Surrogate-model predictions

monoclinic HfO2 (P21/c), Lu on Hf's site next to N on O's site
functional: estimated HSE06
pairing energy ((Lu_{Hf}–N_{O})[2+] from Lu_{Hf}[−] + N_{O}[3+], positive = bound): 1 eV

zinc-blende GaAs (F-43m), Ca on Ga's site next to a vacancy of As
functional: ML-estimated HSE06
remark: shallow levels aren't counted
ε(0/2+) − Ev: 0.23 eV

α-quartz SiO2 (P3221), Br on O's site next to Mg on Si's site
functional: ML-estimated HSE06
pairing energy (neutral defects, positive = bound): 6.61 eV

2H-WSe2 (P63/mmc), Be on W's site next to Ge on W's site
functional: estimated HSE06
pairing energy (p-type limit, EF = Ev, positive = bound): 0.38 eV

CdTe, Ta interstitial migration, charge state +1
functional: ML-r2SCAN
migration barrier: 1.05 eV

alpha-SnO (P4/nmm), Ga on Sn's site next to Ta on Sn's site
functional: ML-HSE06
pairing energy ((Ga_{Sn}–Ta_{Sn})[0] from Ga_{Sn}[−] + Ta_{Sn}[+], positive = bound): 0.31 eV

GaN, I_{N}–La_{Ga}
functional: ML-HSE06
pairing energy ((I_{N}–La_{Ga})[2+] from I_{N}[2+] + La_{Ga}[0], positive = bound): 0.29 eV

rutile (TiO2), Cl_{O}–C_{i}
functional: ML-estimated HSE06
pairing energy ((Cl_{O}–C_{i})[0] from Cl_{O}[+] + C_{i}[−], positive = bound): 0.06 eV

h-BN, Lu_{B}–Na_{i}
functional: ML-predicted HSE06
pairing energy ((Lu_{B}–Na_{i})[2+] from Lu_{B}[+] + Na_{i}[+], positive = bound): 0.19 eV

ZnSe, P interstitial migration, charge state +3
functional: ML-estimated r2SCAN
migration barrier: 1.09 eV

diamond cubic Si (Fd-3m), P on Si's site next to Pd on Si's site
functional: estimated HSE06
remark: shallow levels aren't counted
acceptor ionization energy (−/0): 1.01 eV

4H-SiC, O_{Si}–Sc_{Si}
functional: estimated HSE06
remark: shallow levels aren't counted
Ec − ε(−/0): 1.48 eV